Surrogate-model predictions

Calculations on monoclinic InTaO₄(010) covered by tetragonal Mo₅Ge₃(100) with estimated r²SCAN+rVV10 (remark: this method failed a lab check: work of separation) yield an ideal work of separation of 1.6 J/m2.